Calculated results with some random noise added

Q: What does approximate HSE06 give for Al on Hf's site next to interstitial F in monoclinic HfO2 (P21/c) (remark: Al_Hf–F_i(0) can rearrange into a lower defect; Al_Hf–F_i can rearrange into a lower defect)?
A: The (2-/0) defect level above the top of the valence band is 2.14 eV.